Neural-network predictions for real and hypothetical materials (not first-principles results)

formula; method; remark; result
amorphous scandium tantalum silicon oxide (Ta/(Sc+Ta+Si) = 0.27, Si/(Sc+Ta+Si) = 0.05); ML-HSE; a learned potential made the glass; predicted electronic band gap taking tail states into account 4.98 eV
amorphous Si–As–Te–S (19 at.% Si, 31 at.% As, 31 at.% Te and 19 at.% S); ML-r2SCAN+D3; a learned potential made the glass; predicted Eg (without band tails) 1.47 eV
amorphous SiAlTaON (23.9 at.% Si, 9.4 at.% Al, 2.9 at.% Ta, 52.9 at.% O and 10.8 at.% N); ML-HSE; a learned potential made the glass; predicted electronic band gap taking tail states into account 4.30 eV
amorphous TaSiON (18.6 at.% Ta, 12.9 at.% Si, 61 at.% O and 7.5 at.% N); ML-HSE; a learned potential made the glass; predicted electronic band gap taking tail states into account 3.96 eV
amorphous Ge25As29S46; ML-HSE; a learned potential made the glass; predicted Eg (without band tails) 2.27 eV
amorphous Ge15Sb13Ga3Se69; ML-r2SCAN+D3; a learned potential made the glass; predicted Eg (without band tails) 1.60 eV
amorphous SiMgON (29.5 at.% Si, 6.9 at.% Mg, 59.2 at.% O and 4.5 at.% N); ML-r²SCAN; a learned potential made the glass; predicted electronic band gap taking tail states into account 4.03 eV
amorphous SiTaTiON (21.3 at.% Si, 10.2 at.% Ta, 1.3 at.% Ti, 60.5 at.% O and 6.7 at.% N); ML-r²SCAN; a learned potential made the glass; predicted electronic band gap taking tail states into account 2.88 eV
amorphous Sn–Ga–Te–S (13 at.% Sn, 9 at.% Ga, 43 at.% Te and 35 at.% S); ML-r2SCAN+D3; a learned potential made the glass; predicted Eg (without band tails) 1.04 eV
amorphous Ge–As–Se (9 at.% Ge, 22 at.% As and 69 at.% Se); ML-r2SCAN+D3; a learned potential made the glass; predicted Eg (without band tails) 1.74 eV
amorphous Ga–Ge–Te–Se (6 at.% Ga, 46 at.% Ge, 15 at.% Te and 33 at.% Se); ML-HSE; a learned potential made the glass; predicted Eg (without band tails) 1.59 eV
amorphous Ga–Si–As–Se–S (7 at.% Ga, 9 at.% Si, 17 at.% As, 64 at.% Se and 3 at.% S); ML-HSE; a learned potential made the glass; predicted Eg (without band tails) 2.27 eV
amorphous Ge30Sb17Se24Te29; ML-r2SCAN+D3; a learned potential made the glass; predicted Eg (without band tails) 1.12 eV
amorphous Si53Y22Ti15Se10 oxide; ML-r²SCAN; a learned potential made the glass; predicted electronic band gap taking tail states into account 3.26 eV
amorphous As–Sb–Te–Se (15 at.% As, 17 at.% Sb, 65 at.% Te and 3 at.% Se); ML-HSE; a learned potential made the glass; predicted Eg (without band tails) 1.20 eV
amorphous SiTaAlON (16.9 at.% Si, 15.5 at.% Ta, 2.8 at.% Al, 40.1 at.% O and 24.6 at.% N); ML-HSE; a learned potential made the glass; predicted electronic band gap taking tail states into account 3.29 eV